Surrogate-model predictions for possibly hypothetical materials (not calculations)

- Ni3Pd3Au2 in Cmmm: ML-r2SCAN Debye temperature 276 K
- Ti2Ni2AlSb in I-42d: ML-r2SCAN hole density of states mass 7.8 m_e